Machine-learning estimates, not calculations

[ML-r2SCAN+rVV10] Cmc21 BaZnF4(110) on Cmcm CsCuO(110): W_sep = 0.66 J/m^2
[ML-r2SCAN+rVV10] film of PtSn2(110) (Fm-3m) on TbZn(110) (Pm-3m): W_sep = 2.03 J/m^2
[ML-r2SCAN+rVV10] film of MoO2(010) (P21/c) on MnPt(001) (P4/mmm): W_sep = 2.49 J/m^2
[ML-r2SCAN+rVV10] Cmcm NiB(010) on Imm2 Cu2SnTe3(010): W_sep = 1.19 J/m^2
[ML-r2SCAN+rVV10] film of Pb(111) (Fm-3m) on V3B2(100) (P4/mbm): W_sep = 2.48 J/m^2
[ML-r2SCAN+rVV10] Pnma Co2Si(100) on Fm-3m PbF2(111) (remark: this method failed a lab check: work of separation): W_sep = 1.08 J/m^2
[ML-r2SCAN+rVV10] RhSi(110)–CuPd(110) interface (remark: this method has passed no lab check, and failed one on pairs that react): W_sep = 3.38 J/m^2
[ML-r2SCAN+rVV10] film of WB(001) (I41/amd) on PtS(110) (P42/mmc) (remark: this method failed a lab check: work of separation): W_sep = 2.28 J/m^2